Machine-learning estimates for possibly hypothetical materials (not simulated directly):

Calculations on La₈P₄Se₃ [C2/m, monoclinic] with ML-r²SCAN+rVV10 yield an incompressibility of 67 GPa.
Calculations on Ca2Zn3In5 [P-4m2] with ML-DFT-r2SCAN yield an incompressibility of 51.5 GPa.
With ML-r²SCAN+rVV10, we obtain for NiMg2MnNb2O9 [P-4] an incompressibility of 165 GPa.
With ML-DFT-r2SCAN, we obtain for LaYP3 [P4/mbm] an incompressibility of 79 GPa.